Estimates from a network trained on simulations

orthorhombic Ba6Zn7Cl26 in Immm, no. 71
functional: ML-DFT (r2SCAN)
mean phonon frequency: 145 cm-1

rhombohedral HgSi(BiO3)2 in R-3, no. 148
functional: ML-DFT (r2SCAN)
mean phonon frequency: 319 cm-1

rhombohedral Ba3Ca4MoIrO12 in R-3c, no. 167
functional: ML-DFT (r2SCAN)
mean phonon frequency: 295 cm-1

monoclinic Al4In2Sb3As3 in P21/c, no. 14
functional: ML-r2SCAN+rVV10
mean phonon frequency: 186 cm-1

rhombohedral Mg13CuPt3Cl6F36 in R-3, no. 148
functional: ML-DFT (r2SCAN)
mean phonon frequency: 293 cm-1

monoclinic Na3Gd(BO3)2 in P21/c, no. 14
functional: ML-DFT (r2SCAN)
mean phonon frequency: 439 cm-1

orthorhombic Ga5P3Te3 in Pmm2, no. 25
functional: ML-DFT (r2SCAN)
mean phonon frequency: 189 cm-1

rhombohedral KPO3 in R-3, no. 148
functional: ML-DFT (r2SCAN)
mean phonon frequency: 469 cm-1

orthorhombic Na2CdTe2 in Cmc21, no. 36
functional: ML-r2SCAN+rVV10
mean phonon frequency: 105 cm-1

Zn2CoWO6 in C2/c
functional: ML-r2SCAN+U
mean phonon frequency: 357 cm-1

orthorhombic Ag2ScInSe4 in Pmn21, no. 31
functional: ML-r2SCAN+rVV10
mean phonon frequency: 129 cm-1

triclinic NaCeP2S6 in P-1, no. 2
functional: ML-r2SCAN+rVV10
mean phonon frequency: 244 cm-1

orthorhombic Sr3AlP3 in Cmce, no. 64
functional: ML-DFT (r2SCAN)
mean phonon frequency: 186 cm-1

orthorhombic Cs2Pt(CN)4 in Pccn, no. 56
functional: ML-DFT (r2SCAN)
mean phonon frequency: 473 cm-1

ErCu3Sc4O12 in Im-3
functional: ML-r2SCAN+U
mean phonon frequency: 366 cm-1

rhombohedral MnCO3 in R-3c, no. 167
functional: ML-r2SCAN+U
mean phonon frequency: 551 cm-1

MgB2O4 in Pbcn
functional: ML-DFT (r2SCAN)
mean phonon frequency: 619 cm-1

CdHgSn2P4 in I-4
functional: ML-r2SCAN+rVV10
mean phonon frequency: 196 cm-1

tetragonal FeSbO4 in I41md, no. 109
functional: ML-r2SCAN+U
mean phonon frequency: 394 cm-1

tetragonal Ba2CaO2I2 in I4/mmm, no. 139
functional: ML-DFT (r2SCAN)
mean phonon frequency: 157 cm-1

orthorhombic TaMo3B2C2 in Amm2, no. 38
functional: ML-DFT (r2SCAN)
mean phonon frequency: 405 cm-1

rhombohedral Rb3Sc2Br9 in R-3c, no. 167
functional: ML-r2SCAN+rVV10
mean phonon frequency: 106 cm-1

hexagonal PrCuGe in P-6m2, no. 187
functional: ML-DFT (r2SCAN)
mean phonon frequency: 131 cm-1

monoclinic BaZnAs4O12 in C2/c, no. 15
functional: ML-r2SCAN+U
mean phonon frequency: 402 cm-1

rhombohedral Ra2ZnWO6 in R-3m, no. 166
functional: ML-r2SCAN+U
mean phonon frequency: 291 cm-1

NaLuO2 in R-3m
functional: ML-DFT (r2SCAN)
mean phonon frequency: 284 cm-1

trigonal AgNiInF6 in P-31c, no. 163
functional: ML-r2SCAN+U
mean phonon frequency: 246 cm-1

rhombohedral Y2CBi in R-3m, no. 166
functional: ML-DFT (r2SCAN)
mean phonon frequency: 197 cm-1

trigonal CaNb5AlGePd2 in P-3m1, no. 164
functional: ML-DFT (r2SCAN)
mean phonon frequency: 172 cm-1

Cu2CdSiTe2Se2 in Fmm2
functional: ML-r2SCAN+rVV10
mean phonon frequency: 151 cm-1

rhombohedral Y4AgBiS8 in R3m, no. 160
functional: ML-r2SCAN+rVV10
mean phonon frequency: 178 cm-1

monoclinic K2ZnI4 in P21/m, no. 11
functional: ML-r2SCAN+rVV10
mean phonon frequency: 83 cm-1